Compound  Space group  Method  Predicted E_gap [eV]
orthorhombic Ti2ReB3  Cmcm  ML-DFT-r2SCAN  0.00
cubic Sr5Ba24  I-43m  ML-DFT-r2SCAN  0.00
hexagonal Ti2Pd3P  P63/mmc  ML-DFT-r2SCAN  0.00
monoclinic ScAuCo  Cm  ML-DFT-r2SCAN  0.00